# Values estimated by a neural network for known or invented materials

With ML-HSE, we obtain for the N_O defect in Bi₂P₄O₁₃ (C2/c) (remark: further charges may be stable) a transition level above valence band (0/-1) of 1.90 eV.
Calculations on the P_S defect in Hf₂N₂S (Immm) with ML-r2SCAN with HSE06 band edges (remark: further charges may be stable) yield a transition level above valence band (0/-1) of 0.82 eV.
With ML-HSE, we obtain for the Li_Cd defect in Cu₂CdGeTeSe₃ (Cm) (remark: further charges may be stable) a transition level above valence band (0/-1) of 0.04 eV.
With ML-HSE, we obtain for Cd vacancy in AlCdInTe4 (P42) (remark: further charges may be stable) a transition level above valence band (0/-1) of 0.48 eV.
Calculations on the Ag_In defect in SrIn₂Se₄ (Fddd) with ML-r2SCAN+rVV10 with HSE06 band edges (remark: further charges may be stable) yield a transition level above valence band (0/-1) of 0.91 eV.
Calculations on the Mg_Lu defect in Lu₂Ti₄O₁₁ (C2/c) with ML-r2SCAN with HSE06 band edges (remark: further charges may be stable) yield a transition level above valence band (0/-1) of 1.00 eV.
Calculations on the V_S defect in AgAlSeS (I2₁2₁2₁) with ML-HSE (remark: further charges may be stable) yield a transition level above valence band (0/-1) of 2.38 eV.
With ML-HSE, we obtain for the Li_Mg defect in MgSnN₂ (magnesium tin nitride) (I4̄2d) (remark: further charges may be stable) a transition level above valence band (0/-1) of 0.70 eV.
Calculations on the Fe_Pb defect in Fe₄PbO₈ (C2/m) with ML-r2SCAN with HSE06 band edges (remark: further charges may be stable) yield a transition level above valence band (0/-1) of 1.69 eV.
With ML-r2SCAN with HSE06 band edges, we obtain for Si on V's site in CuVO3 (R-3) (remark: further charges may be stable) a transition level above valence band (0/-1) of 0.16 eV.
Calculations on the Pt_Mg defect in ordered Hg₀.₅Mg₀.₅GeP₂ (I4̄) with ML-HSE (remark: further charges may be stable) yield a transition level above valence band (0/-1) of 1.05 eV.
Calculations on the Ge_P defect in Ba₃N₂P₄ (P2₁/c) with ML-HSE (remark: further charges may be stable) yield a transition level above valence band (0/-1) of 0.68 eV.
Calculations on C on Bi's site in Ba2MgBi2 (Cmc21) with ML-r2SCAN+rVV10 with HSE06 band edges (remark: further charges may be stable) yield a transition level above valence band (0/-1) of 0.43 eV.
With ML-r2SCAN+rVV10 with HSE06 band edges, we obtain for the P_Se defect in AgInTeSe (Cc) (remark: further charges may be stable) a transition level above valence band (0/-1) of 0.19 eV.
With ML-DD-RSH-CAM, we obtain for the Mg_Y defect in YAl₃(BO₃)₄ (YAB) (R32) (remark: further charges may be stable) a transition level above valence band (0/-1) of 2.12 eV.
Calculations on the V_Tl defect in C₆H₃I₂STl (P2₁/c) with ML-r2SCAN+rVV10 with HSE06 band edges (remark: further charges may be stable) yield a transition level above valence band (0/-1) of 0.66 eV.
Calculations on the V_H defect in K₂Rb₃HgH₇ (Cm) with ML-HSE (remark: further charges may be stable) yield a transition level above valence band (0/-1) of 3.22 eV.
Calculations on the Ga_C defect in CaC₂ (calcium carbide) (P2/m) with ML-r2SCAN with HSE06 band edges (remark: further charges may be stable) yield a transition level above valence band (0/-1) of 1.85 eV.
Calculations on the N_Te defect in MgBeTe₂ (I4̄2d) with ML-r2SCAN with HSE06 band edges (remark: further charges may be stable) yield a transition level above valence band (0/-1) of 0.25 eV.
With ML-DD-RSH-CAM, we obtain for the V_Se defect in SrPd(SeO₃)₂ (C2/c) (remark: further charges may be stable) a transition level above valence band (0/-1) of 2.89 eV.
With ML-HSE, we obtain for Sn vacancy in CdSnN2 (R-3m) (remark: further charges may be stable) a transition level above valence band (0/-1) of 1.13 eV.
Calculations on N on O's site in LaTmSc2O6 (Pmc21) with ML-r2SCAN with HSE06 band edges (remark: further charges may be stable; 4f levels left out) yield a transition level above valence band (0/-1) of 2.07 eV.
With ML-r2SCAN with HSE06 band edges, we obtain for the W_S defect in KBi₂MnS₄ (Cmc2₁) (remark: further charges may be stable) a transition level above valence band (0/-1) of 0.77 eV.
With ML-DD-RSH-CAM, we obtain for the Fe_Y defect in YPO₄ (yttrium phosphate) (I4₁/amd) (remark: further charges may be stable) a transition level above valence band (0/-1) of 3.20 eV.
Calculations on the Br_S defect in S (sulfur) (P3₁21) with ML-HSE (remark: further charges may be stable) yield a transition level above valence band (0/-1) of 1.45 eV.
Calculations on Li on Cd's site in HgCdSi2P4 (I-4) with ML-r2SCAN with HSE06 band edges (remark: further charges may be stable) yield a transition level above valence band (0/-1) of 0.01 eV.
Calculations on the Ni_Cu defect in wurtz-stannite Cu₂CdSiS₄ with ML-r2SCAN with HSE06 band edges (remark: further charges may be stable) yield a transition level above valence band (0/-1) of 2.06 eV.
With ML-r2SCAN with HSE06 band edges, we obtain for O vacancy in Ca4V2O9 (P21/c) (remark: further charges may be stable) a transition level above valence band (0/-1) of 4.15 eV.
With ML-HSE, we obtain for the C_O defect in Al₁₇O₂₁N₃ (P1) (remark: further charges may be stable) a transition level above valence band (0/-1) of 2.07 eV.
With ML-DD-RSH-CAM, we obtain for the Nb_Zr defect in ordered Zr₀.₅Ti₀.₅O₂ (P2/c) (remark: further charges may be stable) a transition level above valence band (0/-1) of 4.50 eV.
With ML-DD-RSH-CAM, we obtain for the V_S defect in Na₂USn₂S₆ (P4₂mc) (remark: further charges may be stable) a transition level above valence band (0/-1) of 1.36 eV.
Calculations on the Si_Sn defect in Sn₂Si₃Te₈ (P2₁2₁2₁) with ML-r2SCAN with HSE06 band edges (remark: further charges may be stable) yield a transition level above valence band (0/-1) of 1.23 eV.